Estimated by a model fitted to DFT

Crystal & Functional & Remark & Work of separation [J/m²] \\
\hline
cubic Yb(111)/cubic BAs(111)B stack & surrogate r2SCAN+rVV10 & this method failed a lab check: work of separation & 2.19 \\
orthorhombic Sr3P4(100)/perovskite SrBiO3(010) stack & surrogate r2SCAN+rVV10 & - & 2.19 \\
orthorhombic YGe(111)/cubic SrZrO3(110) stack & surrogate r2SCAN+rVV10 & this method failed a lab check: work of separation & 1.55 \\
L12 HfIr3(111)/fcc Cu(110) stack & surrogate r2SCAN+rVV10 & - & 3.94 \\
cubic TaC(100)/Heusler Co2MnGe(100) stack & surrogate r2SCAN+rVV10 & - & 3.52 \\
zircon-type TbVO4(110)/tetragonal AcOBr(001) stack & surrogate r2SCAN+rVV10 & - & 0.5 \\
cubic CoSi2(110)/cubic YH2(110) stack & surrogate r2SCAN+rVV10 & - & 2.44 \\
P6/mmm VB2(10-12) on Pbca PdSe2(001) & surrogate r2SCAN+rVV10 & this method failed a lab check: work of separation & 2.26 \\
hexagonal Zr5Al3C(10-10)/tetragonal MnF2(100) stack & surrogate r2SCAN+rVV10 & this method failed a lab check: work of separation & 2.15 \\
rock-salt TbTe(100)/tetragonal PrSF(001) stack & surrogate r2SCAN+rVV10 & this method failed a lab check: work of separation & 0.7 \\
cubic MgSe(100)/orthorhombic La3TaO7(001) stack & surrogate r2SCAN+rVV10 & - & 1.07 \\
hexagonal Pt2Ge(10-11)/rhombohedral Ni3C(10-14) stack & surrogate r2SCAN+rVV10 & - & 3.95 \\
Fm-3m Co2FeGa(100) on Pm-3n W(100) & surrogate r2SCAN+rVV10 & - & 5.14 \\
cubic Fe(111)/α-Ga(001) stack & surrogate r2SCAN+rVV10 & - & 3.35 \\
Td-TaIrTe4(001)/tetragonal HfO2(001) stack & surrogate r2SCAN+rVV10 & this method failed a lab check: work of separation & 0.3 \\
orthorhombic ScGe2(021)/orthorhombic LaScO3(100) stack & surrogate r2SCAN+rVV10 & this method failed a lab check: work of separation & 1.12 \\
Im-3m Mo(111) on Pm-3m AuZn(110) & surrogate r2SCAN+rVV10 & - & 3.46 \\
tetragonal Ti2N(110)/tetragonal CuBSe2(101) stack & surrogate r2SCAN+rVV10 & this method failed a lab check: work of separation & 3.07 \\
Heusler Co2FeSi(110)/cubic InSb(110) stack & surrogate r2SCAN+rVV10 & this method failed a lab check: work of separation & 1.79 \\
cubic NaBr(100)/tetragonal PbF4(001) stack & surrogate r2SCAN+rVV10 & - & 0.45 \\
P3112 V6C5(0001) on Cmcm HfGe2(010) & surrogate r2SCAN+rVV10 & - & 3.65 \\
Y(0001) on SrF2(110) (fluorite structure) & surrogate r2SCAN+rVV10 & this method failed a lab check: a work of adhesion's change between two substrates & 0.82 \\
tetragonal AgTaF6(001)/tetragonal Na2HgO2(110) stack & surrogate r2SCAN+rVV10 & - & 0.61 \\
chalcopyrite AgAlTe2(103)/SnSe(111) (Cmcm) stack & surrogate r2SCAN+rVV10 & - & 0.48 \\